Machine-learning estimates for materials that may not exist (not simulated directly)

We ran ML-r2SCAN+U on V2CuAg2BaO8 (P-1) and found that its estimated band gap is 1.7 eV.
When amorphous As41Zn41Mg18 oxide is calculated with ML-r2SCAN+rVV10 (remark: a learned potential made the glass), the mass density ρ_m is 4.7 g/cm3.
We ran ML-r2SCANh on RaSb2O6 (P-31m) (remark: without LO-TO splitting) and found that its highest phonon wavenumber at q = 0 (without LO–TO splitting) is 674 cm⁻¹.
We ran ML-r2SCAN+rVV10 on Sc6Ca4Sr2O15 (Cmmm) and found that its CBM effective mass is 1.0 m0.